compound & space group & case & method & remark & result \\
\hline
amorphous Zr$_{0.43}$B$_{0.29}$Al$_{0.28}$O$_{1.715}$ & - & - & ML-r2SCAN+rVV10 & a learned potential made the glass & Young modulus 117 GPa \\
ZnHgCu$_4$Ge$_2$S$_8$ & P$\bar{4}$2m, no. 111 & - & ML-r²SCAN & - & bulk modulus B$_0$ 80 GPa \\
BiYRb$_2$Se$_4$ & P2/m, no. 10 & - & ML-r2SCAN+rVV10 & - & G-modulus 24.0 GPa \\
AlZn2PN4 & I-42m & - & ML-HSE06 & - & predicted band gap E$_g$ 4.03 eV \\
Mo$_3$BiGa$_3$Pr$_{10}$O$_{30}$ & C2, no. 5 & - & ML-r²SCAN & - & total (electronic + ionic) dielectric constant 28.4 \\
Ta$_3$Zn on HfO$_2$ & - & - & ML-r²SCAN & a learned potential made the glass & ideal work of separation with unrelaxed surfaces 2.35 J/m^2 \\
MgTeO$_3$ (magnesium tellurite) & R$\bar{3}$, no. 148 & Al$_{Mg}$ & ML-DD-RSH-CAM & further charges may be stable & (0/+) charge transition level above the VBM 4.56 eV \\
ZnMgY$_2$Se$_5$ & P$\bar{1}$, no. 2 & - & ML-r²SCAN & - & effective mass of a hole (m*$_h$) 0.71 mₑ \\
CuLiTe & Pnma, no. 62 & - & ML-r²SCAN & - & high-frequency dielectric constant ε$_∞$ (r2SCAN) 9.0 \\
NaY(SeO3)2 & Pnma & (101) surface, from the bulk band edges & ML-r²SCAN & - & IP 6.13 eV \\
ZrAg on ZnO(0001) & - & - & ML-r2SCAN with HSE06 band edges & this method failed a lab check & n-type Schottky barrier -0.58 eV \\
ScSbC$_3$ & Pnnm, no. 58 & - & ML-r²SCAN & - & formation enthalpy -0.18 eV atom⁻¹ \\
(10$\bar{1}$)-oriented Bi$_3$Na$_5$Sb$_2$ surface & P2/m, no. 10 & - & ML-r2SCAN+rVV10 & - & γ$_{surf}$ 0.38 J/m^2 \\
Hf$_3$Ba$_4$O$_{10}$ & I4/mmm, no. 139 & Nb$_{Hf}$, growth conditions giving the lowest defect formation energy & ML-r2SCAN with HSE06 band edges & further charges may be stable & defect formation energy with E$_F$ halfway between the VBM and CBM -0.25 eV \\
Co(SO4)F & P-1 & - & ML-r2SCAN+U & - & electron band mass 10.6 mₑ \\
Ca0.5Pb0.5SnO3/BaSnO3 on Ba0.5Pb0.5Hf0.5Ti0.5O3(001) & - & - & an ML model of a dielectric-dependent hybrid+SOC & this method failed a lab check & E$_c$(second layer) - E$_c$(first layer) -1.15 eV \\